Surrogate-model predictions

Pt$_{2}$Si$_{3}$(0001) (P6$_{3}$/mmc)/magnesium selenide (100) (Fm-3m) interface
functional: ML-estimated r2SCAN+rVV10
remark: this method failed a lab check: work of separation
ideal work of separation: 0.85 J m-2

nickel oxide (100) (Fm-3m)/lead chlorofluoride (001) (P4/nmm) interface
functional: ML-estimated r2SCAN+rVV10
ideal work of separation: 0.53 J m-2

lanthanum tristannide (100) (Pm-3m)/silica(10-11) (P3$_{2}$21) interface
functional: ML-estimated r2SCAN+rVV10
remark: this method failed a lab check: work of separation
ideal work of separation: 2.21 J m-2

nickel disilicide (110) (Fm-3m)/potassium hexafluorosilicate (110) (Fm-3m) interface
functional: ML-estimated r2SCAN+rVV10
remark: this method failed a lab check: work of separation
ideal work of separation: 0.28 J m-2

Fm-3m LaS(100) on Fd-3m LuIr2(110)
functional: ML-estimated r2SCAN+rVV10
ideal work of separation: 2.52 J m-2

rubidium trisulfide (010) (Cmc2$_{1}$)/potassium fluoride (100) (Fm-3m) interface
functional: ML-estimated r2SCAN+rVV10
ideal work of separation: 0.31 J m-2

I-4 Cu2ZnGeTe4(001) on C2/c BiVO4(010)
functional: ML-estimated r2SCAN+rVV10
ideal work of separation: 0.45 J m-2

dinickel boride (101) (I4/mcm)/carbon(100) (Fd-3m) interface
functional: ML-estimated r2SCAN+rVV10
remark: this method failed a lab check: work of separation
ideal work of separation: 4.16 J m-2

CuPd(110) on LaOBr(001) (matlockite structure)
functional: ML-estimated r2SCAN+rVV10
remark: this method failed a lab check: a work of adhesion's change between two substrates
ideal work of separation: 0.58 J m-2

thorium monotelluride (110) (Pm-3m)/yttrium oxide (110) (Ia-3) interface
functional: ML-estimated r2SCAN+rVV10
remark: this method failed a lab check: work of separation
ideal work of separation: 1.92 J m-2

Fm-3m RbF(100) on P-3m1 AgScSe2(10-10)
functional: ML-estimated r2SCAN+rVV10
ideal work of separation: 0.2 J m-2

tin selenide (010) (Cmcm)/SrAs(10-10) (P-62m) interface
functional: ML-estimated r2SCAN+rVV10
ideal work of separation: 0.86 J m-2